ML-r²SCAN predicts that GaCu2SmSr2O7 in Ima2, #46 (remark: 4f moments left out) has a bandwidth of spin-wave excitations of 487 meV.